{"compound": "monoclinic CaMg(PO₄)F", "space_group": "C2/c", "method": "ML-r²SCAN", "bulk modulus B [GPa]": 104}
{"compound": "monoclinic Bi₂In₄O₉", "space_group": "P2₁/m", "system": "neutral O vacancy, O-rich", "method": "ML-r²SCAN+rVV10", "formation energy E_f [eV]": 3.69}
{"compound": "rhombohedral Ba₄Sr₂La₄Dy₂O₁₅", "space_group": "R3̄m", "method": "ML-HSE06", "remark": "4f levels left out", "predicted band gap E_g [eV]": 4.51}
{"compound": "CaF₂(110)/Ba₃V₂O₈(0001) interface", "method": "ML-r²SCAN+rVV10", "remark": "this method failed a lab check", "work of separation per unit area [J m-2]": 0.93}